Rough figures, taken from calculations and perturbed at random

formula, symmetry, system, theory, remark, result
"crystalline InGaZnO4, with Ga and Zn ordered in rows", -, vacancy on the In sublattice and Sn at a site normally held by In on neighbouring sites, approximate HSE06, the host may rearrange around Sn_In–v_In(+1), location of ε(+1/-1) above the valence band edge 1.65 eV
α-Al2O3, -, one Cl atom in place of a host O atom and an interstitial O atom on neighbouring sites, approximate HSE06, Cl_O–O_i(+5) can rearrange into a lower defect; Cl_O–O_i(+5) has rearranged away from the named sites; Cl_O–O_i(+5) may not be converged, thermodynamic +5/+2 level above the valence band -0.09 eV
4H-SiC, -, B-on-C substitution with the Cl-on-C substitution as its nearest neighbour, approximate HSE06, -, binding energy (positive if they attract) (B_C(-1) + Cl_C(+3) → B_C–Cl_C(+2)) 1.82 eV
SiO2, P3221, "Li migration by the interstitial mechanism, α-quartz, charge +1", approximate r2SCAN, -, activation energy for migration (along [0 0 1]) 0.21 eV
InP, F-43m, "+2 state of Mg interstitial, zinc-blende", approximate r2SCAN, -, rate-limiting migration barrier (in all three dimensions) 0.79 eV
monoclinic ZrO2, P21/c, fluorine replacing an oxygen atom beside calcium in place of one zirconium atom, approximate HSE06, -, reaction energy gain for Ca_Zr(-2) + F_O(+1) → Ca_Zr–F_O(-1) 0.93 eV
monoclinic HfO2, -, O interstitial immediately neighbouring the Ti_Hf substitutional defect, approximate HSE06, -, binding energy of the neutral pair 0.58 eV
zinc-blende GaP, -, one O atom in place of a host P atom immediately neighbouring O at a site normally held by P, approximate HSE06, -, binding energy (positive if they attract) (O_P(-1) + O_P(-1) → O_P–O_P(-2)) 0.22 eV
wurtzite GaN, -, complex of P substituting for N and a N_i interstitial, approximate HSE06, -, binding energy for E_F pinned at mid-gap -0.08 eV
zinc-blende GaAs, -, Ga atom occupying an As site next to a Li_i interstitial, approximate HSE06, -, transition level above valence band (0/-1) 0.57 eV
HfZrO4, Pc, "nearest-neighbour configuration of Al at a site normally held by Zr and the Ti_Hf substitutional defect, an ordered alloy", approximate HSE06, -, thermodynamic charge transition level (-1/-2) from the valence band 3.89 eV
diamond cubic Si, -, gallium at a silicon site paired with a Na_i interstitial, approximate HSE06, -, binding energy (positive if they attract) (between neutral defects) 1.83 eV
rock-salt MgO, -, mobile interstitial H carrying total charge +1, approximate r2SCAN, -, energy barrier for diffusion (excluding formation) (in all three dimensions) 0.34 eV
zinc-blende AlAs, -, Al-site Ti with an adjacent Al vacancy with charge -2, approximate r2SCAN, -, rate-limiting migration barrier (in all three dimensions) 1.28 eV
bulk hexagonal BN, -, V_B-H_i complex, approximate HSE06, -, ε(0/-1) above the valence band maximum 1.68 eV
2H-WSe2, -, Ta_W-V_W pair, approximate HSE06, at or just beyond a band edge in HSE06, "+1/0 level, VBM-referenced -0.2 eV"
bulk 2H-MoS2, -, complex of O substituting for S and a V_S vacancy, approximate HSE06, -, pair binding energy for a Fermi level at the valence band's top 0.41 eV
Ge-I, -, Al_Ge-Ga_Ge complex, approximate HSE06, Al_Ge–Ga_Ge(0) may not be converged, association energy for Al_Ge(-1) + Ga_Ge(-1) + 2 h⁺ → Al_Ge–Ga_Ge(0) -0.86 eV
zinc-blende SiGe, F-43m, "vacant Si site beside an As atom occupying a Si site, an ordered alloy", approximate HSE06, As_Si–v_Si(-2) can rearrange into a lower defect, fixed-charge binding energy (q = -2) 0.82 eV
TiO2, -, "interstitial Al atom in the +3 charge state, rutile", approximate r2SCAN, -, activation energy for migration (along [0 0 1]) 0.38 eV